These calculated values have been blurred a little, so none is exact

F on O's site next to N on O's site in hexagonal La2O3 (P-3m1) was studied in approximate HSE06 (remark: F_O–N_O(+1) is lower with its parts further apart), where its energy of the +1/0 transition above the valence band top equals 2.07 eV.
The 1NN complex of the Li_i defect with the S_O substitutional defect in monoclinic HfO2 (P21/c) was studied in approximate HSE06 (remark: S_O–Li_i(+5) may not be converged; a level of S_O–Li_i may be missing), where its (+5/+3) level measured from the valence band maximum equals 0.92 eV.
Within approximate HSE06, the nearest-neighbour configuration of Au on the Si sublattice and Fe at an interstitial site in diamond cubic Si (Fd-3m) is found to have a position of the +1/0 level above the VBM of 0.36 eV.
Within approximate HSE06, substitutional Mn on the Ga site as a nearest neighbour of an empty N lattice site in wurtzite GaN (P63mc) is found to have a (+2/+1) level measured from the valence band maximum of 0.64 eV.
Within approximate HSE06, the Be_Ga-V_O complex in β-Ga2O3 is found to have a position of the +1/-1 level above the VBM of 3.04 eV.
Within approximate HSE06, Cl occupying one C site and an empty C lattice site side by side in 4H-SiC (remark: Cl_C–v_C(+1) has rearranged away from the named sites; Cl_C–v_C(0) has rearranged away from the named sites) is found to have a +1/0 level relative to the VBM of 2.08 eV.
Sr on the Zr sublattice immediately neighbouring substitutional Ca on the Zr site in monoclinic ZrO2 (P21/c) was studied in approximate HSE06 (remark: the host may rearrange around Ca_Zr–Sr_Zr(-2)), where its transition level above valence band (-2/-4) equals 2.36 eV.
Within approximate HSE06, the 1NN complex of a single Zn atom replacing In with Be on the In sublattice in zinc-blende InP (F-43m) (remark: the host may rearrange around Be_In–Zn_In(0)) is found to have a (0/-2) level measured from the valence band maximum of 0.27 eV.
A complex of one N atom in place of a host O atom and Ga substituting for In at nearest-neighbour separation in bixbyite In2O3 was studied in approximate HSE06, where its +3/+2 ionization level above the VBM equals 1.54 eV.
The V_Y-H_i pair in bixbyite Y2O3 was studied in approximate HSE06, where its ε(-2/-4) − E_V equals 4.82 eV.
The N_O-V_Al complex in θ-Al2O3 was studied in approximate HSE06 (remark: N_O–v_Al(+4) may not be converged; N_O–v_Al can rearrange into a lower defect), where its location of ε(+4/+3) above the valence band edge equals -0.06 eV.
The B_N substitutional defect with the Al-on-B substitution as its nearest neighbour in h-BN was studied in approximate HSE06 (remark: Al_B–B_N(+4) may not be converged; Al_B–B_N(+3) may not be converged), where its location of ε(+4/+3) above the valence band edge equals 0.56 eV.
Interstitial H next to interstitial H in rutile GeO2 (P42/mnm) was studied in approximate HSE06 (remark: at or just beyond a band edge in HSE06), where its thermodynamic +2/0 level above the valence band equals 4.43 eV.
The Ga_Si-S_O complex in α-quartz SiO2 (P3221) was studied in approximate HSE06, where its ε(+2/+1) referenced to the valence band edge equals 0.63 eV.
Within approximate HSE06, Be on Al's site next to S on N's site in wurtzite AlN (remark: at or just beyond a band edge in HSE06) is found to have an energy of the 0/-1 transition above the valence band top of 6 eV.
Within approximate HSE06, As at a Ge site next to a P_Ge substitution in germanium is found to have a transition level above valence band (+1/0) of 0.79 eV.
F substituting for O paired with an O vacancy in HfSiO4 (I41/amd) was studied in approximate HSE06, where its transition level for +1/-1 relative to the VBM equals 5.59 eV.